Compound, Symmetry, Case, Theory, Result
orthorhombic ordered SrMg0.4Zn0.6SeO, "Cmcm, #63", -, ML-r2SCAN, electronic dielectric constant 4.83
triclinic FeGe(BO3)2, "P-1, #2", -, ML-r2SCAN+U and HSE06, electronic dielectric constant 3.34
monoclinic Rb4As2S5, "Cc, #9", -, ML-r2SCAN, hole effective mass mh* 8.9 m₀
tetragonal Sr2InTaO6, "I4/m, #87", "(110) face, from the bulk band edges", ML-HSE06, ionization potential (IP) 5.94 eV